ML estimates for possibly hypothetical materials (not simulated directly)

We ran ML-r²SCAN on Nd2As2Ge (space group Cmmm, #65) (remark: 4f levels left out) and found that its predicted band gap is 0.00 eV. We ran ML-HSE06+SOC on the Zn0.6875Cd0.3125S0.75Se0.25/ZnxMg1−xS (x = 0.9375) interface on a (001) In0.5Ga0.5P substrate (remark: this method failed a lab check) and found that its hole barrier from the first layer into the second is 0.09 eV. When SrGa2Se4 (space group Cccm) (at 300 K) is calculated with ML-r2SCAN+rVV10, the isotopically pure lattice thermal conductivity is 2.80 W/(m K). When Tm4Mn4Sn7 (space group I4/mmm, #139) is calculated with ML-r²SCAN, the plasma frequency is 1.99 eV. We ran ML-r2SCAN+rVV10 on amorphous SiCaYON (24.6 at.% Si, 10.2 at.% Ca, 7.6 at.% Y, 31.1 at.% O and 26.5 at.% N) (remark: a learned potential made the glass) and found that its density is 3.36 g/cm³. When CaTi8S16 (space group P-3m1, #164) is calculated with ML-r2SCAN+rVV10, the shear modulus is 30.0 GPa. We ran ML-r²SCAN on SrCr3O8 (space group Pna21, #33) (T = 300 K) and found that its isotopically pure lattice thermal conductivity is 1.81 W/(m K). We ran ML-r²SCAN on Nd2NiSnO6 (space group P21/c) and found that its bulk modulus is 170 GPa. We ran ML-r2SCAN with HSE06 band edges on a PtSn2/InGaP2(001) stack (remark: this method failed a lab check) and found that its electron barrier is 0.98 eV. When Hf migration by the vacancy mechanism in Li2MgHfO4 (space group P2/c) (charge: 2, path: the easiest) is calculated with ML-r2SCAN on a learned potential's paths, the migration barrier is 2.56 eV. When Ga4Co4Cu5O6F5 (space group Imm2) is calculated with ML-r2SCAN+U and HSE06, the electronic permittivity is 4.60. We ran ML-r2SCAN+rVV10 with HSE06 band edges on F on Se's site in AgCdInSe3 (space group Cm) (remark: further charges may be stable) and found that its transition level above valence band (+1/0) is 0.73 eV. We ran ML-r²SCAN on MgZn4S5 (space group I-4, #82) and found that its mean lattice thermal conductivity with one isotope of each element at 300 K by the Boltzmann equation in r2SCAN is 20.6 W/(m K). We ran ML-r²SCAN on V3Ta on amorphous HfSiO4 (remark: a learned potential made the glass; this method failed a lab check) and found that its effective work function is 4.11 eV. We ran an ML model of a dielectric-dependent hybrid+SOC on β-In0.25Ga1.75O3/β-AlIn0.25Ga0.75O3 on β-Al0.75Ga1.25O3(001) (remark: this method failed a lab check) and found that its hole barrier from the first layer into the second is 0.16 eV. When a TiTe/ZnO(0001) stack is calculated with ML-r2SCAN with HSE06 band edges (remark: this method failed a lab check), the electron barrier is -0.75 eV. We ran an ML model of a dielectric-dependent hybrid+SOC on LaAl0.5Y0.5O3/NaNbO3 on Ba0.5Pb0.5HfO3(001) (remark: this method failed a lab check) and found that its hole barrier from the first layer into the second is -0.36 eV. We ran ML-r²SCAN on Sr2Ni4P7 (space group Immm, #71) and found that its bulk modulus is 106 GPa. We ran ML-DD-RSH-CAM on interstitial H in ZnCd2S3 (space group Cc) (remark: further charges may be stable) and found that its transition level above valence band (+1/0) is 2.78 eV. When La on Sb's site in Ca2ScSbO6 (space group P21/c) is calculated with ML-r2SCAN with HSE06 band edges (remark: further charges may be stable), the transition level above valence band (0/-1) is 1.32 eV. When a film of Bi3Pd on ZrO2 is calculated with ML-r²SCAN (remark: a learned potential made the glass), the unrelaxed work of separation is 0.14 J/m². When Bi2SbSe4(51-1) surface (space group C2/m, #12) is calculated with ML-r2SCAN+rVV10, the surface energy is 0.26 J/m2. When an Y2C/Ge(001) stack is calculated with ML-r2SCAN with HSE06 band edges (remark: this method failed a lab check), the electron barrier is 0.24 eV. When the (102) surface of Fe5NiSi2 (space group P-4m2) is calculated with an ML model of the study of adsorption in HSE06+D4 (starting from r2SCAN's structures), the adsorption energy of O by HSE06+D4 is -0.79 eV.